## Rh(001) on YVO4(110) (zircon structure)
ML-r²SCAN+rVV10 with HSE06 band edges results
electron Schottky barrier: 0.69 eV

## Be(0001)–Ta2O5(100) (B-type pentoxide structure) interface
ML-r²SCAN+rVV10 with HSE06 band edges results
electron Schottky barrier: 0.76 eV